Estimated by a model fitted to DFT

Ir(111)/MoB(110) (α-MoB structure) was studied in ML-estimated r2SCAN+rVV10 (remark: this method has passed no lab check, and failed one on pairs that react), where its work of separation equals 4.6 J/m².
Within ML-estimated r2SCAN+rVV10, Cmcm CaPtO3(110) on Ama2 Sr2SnS4(010) is found to have a work of separation of 1.1 J/m².
Within ML-estimated r2SCAN+rVV10, the hexagonal LaZn$_5$(11$\bar{2}$1)/cubic Ni$_3$Si(110) interface is found to have a work of separation of 3.6 J/m².
Within ML-estimated r2SCAN+rVV10, the hexagonal Pt$_2$Ge(11$\bar{2}$1)/tetragonal KAlF$_4$(102) interface (remark: this method failed a lab check: work of separation) is found to have a work of separation of 0.3 J/m².
the cubic VH$_2$(111)/hexagonal Ru(0001) interface was studied in ML-estimated r2SCAN+rVV10, where its work of separation equals 4 J/m².
Within ML-estimated r2SCAN+rVV10, the cubic Al(110)/hexagonal ZrTe(10$\bar{1}$0) interface is found to have a work of separation of 0.7 J/m².
the hexagonal YbSi$_2$(10$\bar{1}$1)/rhombohedral HgIn(10$\bar{1}$4) interface was studied in ML-estimated r2SCAN+rVV10, where its work of separation equals 1.1 J/m².
Within ML-estimated r2SCAN+rVV10, the trigonal AlAsO$_4$(01$\bar{1}$2)/rhombohedral NaBiO$_3$(0001) interface is found to have a work of separation of 0.3 J/m².
Ga(010) on Ti-ended PbTiO3(100) (tetragonal perovskite structure) was studied in ML-estimated r2SCAN+rVV10 (remark: this method failed a lab check: a work of adhesion's change between two substrates), where its work of separation equals 0.8 J/m².
Within ML-estimated r2SCAN+rVV10, AgMg(110)/BaO-terminated BaTiO$_3$(001) (cubic perovskite structure) (remark: this method failed a lab check: a work of adhesion's change between two substrates) is found to have a work of separation of 0.6 J/m².
Within ML-estimated r2SCAN+rVV10, the orthorhombic Cu$_2$GeTe$_3$(010)/cubic Al(111) interface is found to have a work of separation of 0.9 J/m².
Within ML-estimated r2SCAN+rVV10, the cubic Rh(110)/orthorhombic ZrSi$_2$(001) interface is found to have a work of separation of 4.7 J/m².
Within ML-estimated r2SCAN+rVV10, the monoclinic Ta$_2$Se$_3$(10$\bar{1}$)/orthorhombic Ag$_2$BaSnS$_4$(001) interface (remark: this method failed a lab check: work of separation) is found to have a work of separation of 0.4 J/m².
Pm-3m AuZn(100) on Fm-3m PbTe(100) was studied in ML-estimated r2SCAN+rVV10 (remark: this method failed a lab check: work of separation), where its work of separation equals 1.1 J/m².
P63/mmc Nb2GaC(0001) on F-43m CdS(111)A was studied in ML-estimated r2SCAN+rVV10 (remark: this method failed a lab check: work of separation), where its work of separation equals 3 J/m².
the rhombohedral Sr$_3$V$_2$O$_8$(01$\bar{1}$2)/orthorhombic CaTiO$_3$(100) interface was studied in ML-estimated r2SCAN+rVV10, where its work of separation equals 1.2 J/m².
the cubic ScSb(100)/cubic KF(100) interface was studied in ML-estimated r2SCAN+rVV10 (remark: this method failed a lab check: work of separation), where its work of separation equals 0.4 J/m².
Within ML-estimated r2SCAN+rVV10, the hexagonal NbSi$_2$(0001)/cubic InAs(111)A interface (remark: this method failed a lab check: work of separation) is found to have a work of separation of 1.7 J/m².
Within ML-estimated r2SCAN+rVV10, the tetragonal YSi$_2$(101)/tetragonal CsAgO(110) interface (remark: this method failed a lab check: work of separation) is found to have a work of separation of 1.1 J/m².
the orthorhombic Ba$_2$ZnSb$_2$(010)/tetragonal Zr$_3$GeO$_8$(001) interface was studied in ML-estimated r2SCAN+rVV10, where its work of separation equals 0.8 J/m².
Fm-3m Co(110) on Fd-3m C(100) was studied in ML-estimated r2SCAN+rVV10 (remark: this method failed a lab check: work of separation), where its work of separation equals 5.5 J/m².
the cubic HfW$_2$(100)/cubic MgO(100) interface was studied in ML-estimated r2SCAN+rVV10 (remark: this method failed a lab check: work of separation), where its work of separation equals 1.2 J/m².
Within ML-estimated r2SCAN+rVV10, P6/mmm TaB2(10-11) on I4/mmm Sr4P2O(101) (remark: this method failed a lab check: work of separation) is found to have a work of separation of 1.3 J/m².
Within ML-estimated r2SCAN+rVV10, Immm Ti3B4(001) on F-43m ZnS(110) (remark: this method failed a lab check: work of separation) is found to have a work of separation of 1.7 J/m².
Within ML-estimated r2SCAN+rVV10, the orthorhombic W$_2$C(010)/hexagonal AuSn(10$\bar{1}$0) interface is found to have a work of separation of 2.8 J/m².
Within ML-estimated r2SCAN+rVV10, Fm-3m Co2MnSi(110) on Pm-3m TiRe(100) is found to have a work of separation of 4.8 J/m².
the orthorhombic V$_2$C(010)/cubic GaN(110) interface was studied in ML-estimated r2SCAN+rVV10 (remark: this method failed a lab check: work of separation), where its work of separation equals 3.5 J/m².
Within ML-estimated r2SCAN+rVV10, the orthorhombic WTe$_2$(001)/cubic ThN(100) interface is found to have a work of separation of 1.3 J/m².
the orthorhombic CaAg(010)/cubic PtSn$_2$(111) interface was studied in ML-estimated r2SCAN+rVV10, where its work of separation equals 1.7 J/m².
the cubic Pt(110)/monoclinic As$_2$Se$_3$(010) interface was studied in ML-estimated r2SCAN+rVV10 (remark: this method failed a lab check: work of separation), where its work of separation equals 1.7 J/m².
the cubic RuAl(100)/cubic Li(110) interface was studied in ML-estimated r2SCAN+rVV10, where its work of separation equals 3.2 J/m².
Within ML-estimated r2SCAN+rVV10, the cubic Ni(110)/rhombohedral NiS(11$\bar{2}$0) interface is found to have a work of separation of 3 J/m².